About these data: all values are estimated by a machine-learned model of the named method and are neither calculated nor measured. Some random noise has been added.

Using estimated HSE06, we find that the pair binding energy (energy released on pairing) for neutral defects for a defect pair of a Zn interstitial and a Zr interstitial (Zn_i–Zr_i) in zinc blende Si0.5Ge0.5 (F-43m, No. 216, an ordered alloy) is 1.2 eV.
What does estimated HSE06 give for the E_b (neutral defects, positive = bound) of interstitial Al next to interstitial Mn in zinc-blende SiGe (F-43m, an ordered alloy)? 1.0 eV.
Q: What is the estimated HSE06 trapping energy (energy released when the neutral cluster binds one more neutral interstitial) for an interstitial Zn atom added to a cluster of four Mg substituted next to a vacancy in diamond cubic Si (Fd-3m)? A: 3.4 eV.
Our estimated HSE06 estimate of the total cluster binding energy for a vacancy with three N and one C on neighbouring lattice sites in α-Ge (remark: all defects neutral) is 5.7 eV.
